Estimated by a model fitted to DFT

[ML-HSE06] h-BN (space group P6_3/mmc, No. 194), Mn–O defect pair (Mn_B–O_N) (remark: shallow levels aren't counted): charge-state transition level (+/0) referenced to the VBM = 1.65 eV
[ML-HSE06] monoclinic ZrO2, S–Si defect pair (S_O–Si_O): pair binding energy (positive if bound) for (S_O-Si_O)⁸⁺ formed from S_O²⁺ + Si_O⁶⁺ = -0.63 eV
[ML-HSE06] hexagonal La2O3 (space group P-3m1), C on La's site next to Ti on La's site: pair binding energy (positive if bound) for neutral defects = 1.49 eV
[estimated HSE06] alpha-quartz GeO2, C–Sr defect pair (C_O–Sr_Ge): pair binding energy (positive if bound) for (C_O-Sr_Ge)⁰ formed from C_O⁰ + Sr_Ge⁰ = 4.22 eV
[surrogate HSE06] wurtzite BeO (space group P6_3mc, No. 186), Mg–Li defect pair (Mg_Be–Li_i): pair binding energy (positive if bound) for Fermi level in the middle of the gap = 0.05 eV
[ML-HSE06] SnO (space group P4/nmm, No. 129), vacancy-mediated Br diffusion on the O sublattice, tetragonal, singly positive: migration barrier = 2.13 eV
[ML-estimated HSE06] C (space group Fd-3m, No. 227), Al–Ga defect pair (Al_C–Ga_C) (remark: shallow levels aren't counted): acceptor ionization energy (0/−) = 3.58 eV
[ML-estimated HSE06] wurtzite AlN (space group P63mc), Li on Al's site next to Mn on Al's site: pair binding energy (positive if bound) for (Li_Al-Mn_Al)²⁻ formed from Li_Al²⁻ + Mn_Al⁰ = 0.35 eV